Q: What does ML-r2SCAN+rVV10 give for CuZn(110) on Sr-ended SrZrO3(010) (orthorhombic perovskite structure) (remark: this method failed a lab check)?
A: The work of separation W_sep is 0.9 J/m2.

Task: estimate the ML-r2SCAN+rVV10 result for WSi2 (110) (molybdenum disilicide type) covered by Tl (0001) (remark: this method failed a lab check).
Answer: work of separation W_sep 1.4 J/m2

Task: estimate the ML-r2SCAN+rVV10 result for N-ended TaN (0001) (tungsten carbide structure) covered by AgMg (110) (remark: this method failed a lab check).
Answer: work of separation W_sep 3.1 J/m2

Task: estimate the ML-r2SCAN+rVV10 result for Hf-ended SrHfO3 (101) (orthorhombic perovskite type) covered by Ca (001) (remark: this method failed a lab check).
Answer: work of separation W_sep 1.3 J/m2

Task: estimate the ML-r2SCAN+rVV10 result for BaSO4 (100) (baryte type) covered by CuAu (101) (remark: this method failed a lab check).
Answer: work of separation W_sep 0.5 J/m2

Q: What does ML-r2SCAN+rVV10 give for TiO2-ended BaTiO3 (001) (cubic perovskite type) covered by Ni (111) (remark: this method failed a lab check)?
A: The work of separation W_sep is 1.8 J/m2.

Q: What does ML-r2SCAN+rVV10 give for Sc(0001) on Al2O3(11−20) (corundum structure) (remark: this method failed a lab check)?
A: The work of separation W_sep is 2.5 J/m2.

Q: What does ML-r2SCAN+rVV10 give for MoO2 (100) (tugarinovite type) covered by Na (110) (remark: this method failed a lab check)?
A: The work of separation W_sep is 1.4 J/m2.

Task: estimate the ML-r2SCAN+rVV10 result for Y2Si2O7 (111) (thortveitite type) covered by Na (110) (remark: this method failed a lab check).
Answer: work of separation W_sep 0.5 J/m2

Q: What does ML-r2SCAN+rVV10 give for NbB (111) (CrB type) covered by Tl (0001) (remark: this method failed a lab check)?
A: The work of separation W_sep is 1.7 J/m2.

Task: estimate the ML-r2SCAN+rVV10 result for ZrO2 (100) (polar orthorhombic hafnia structure) covered by Sn (100) (remark: this method failed a lab check).
Answer: work of separation W_sep 0.5 J/m2

Task: estimate the ML-r2SCAN+rVV10 result for TaN-ended Ta2N (10−11) (ε-Fe2N type) covered by Ni (001) (remark: this method failed a lab check).
Answer: work of separation W_sep 3.6 J/m2

Task: estimate the ML-r2SCAN+rVV10 result for MgWO4 (010) (wolframite type) covered by Al (111) (remark: this method failed a lab check).
Answer: work of separation W_sep 0.6 J/m2

Q: What does ML-r2SCAN+rVV10 give for Bi(0001) on RuSi(110) (caesium chloride structure) (remark: this method failed a lab check)?
A: The work of separation W_sep is 1.0 J/m2.

Q: What does ML-r2SCAN+rVV10 give for W(110) on Ta3N5(110) (pseudobrookite structure) (remark: this method failed a lab check)?
A: The work of separation W_sep is 2.7 J/m2.

Q: What does ML-r2SCAN+rVV10 give for MoN (10−10) (δ-MoN type) covered by Fe (110) (remark: this method failed a lab check)?
A: The work of separation W_sep is 3.5 J/m2.

Task: estimate the ML-r2SCAN+rVV10 result for Os(0001) on YAlO3(100) (orthorhombic perovskite structure) (remark: this method failed a lab check).
Answer: work of separation W_sep 1.5 J/m2

Q: What does ML-r2SCAN+rVV10 give for BaWO4 (101) (scheelite type) covered by AgMg (110) (remark: this method failed a lab check)?
A: The work of separation W_sep is 0.5 J/m2.

Task: estimate the ML-r2SCAN+rVV10 result for RuAl(110) on In2O3(11−20) (corundum structure) (remark: this method failed a lab check).
Answer: work of separation W_sep 2.3 J/m2

Q: What does ML-r2SCAN+rVV10 give for Sb(0001) on IrO2(101) (rutile structure) (remark: this method failed a lab check)?
A: The work of separation W_sep is 1.2 J/m2.

Q: What does ML-r2SCAN+rVV10 give for ReO3 (110) (rhenium trioxide type) covered by Rh (001) (remark: this method failed a lab check)?
A: The work of separation W_sep is 1.3 J/m2.

Q: What does ML-r2SCAN+rVV10 give for MgGa2O4 (001) (spinel type) covered by Nb (110) (remark: this method failed a lab check)?
A: The work of separation W_sep is 1.5 J/m2.

Q: What does ML-r2SCAN+rVV10 give for Al-ended LiAlO2 (101) (γ-LiAlO2 type) covered by Ta (110) (remark: this method failed a lab check)?
A: The work of separation W_sep is 2.3 J/m2.

Task: estimate the ML-r2SCAN+rVV10 result for SiO2 (100) (rutile structure) covered by CoAl (110) (remark: this method failed a lab check).
Answer: work of separation W_sep 0.3 J/m2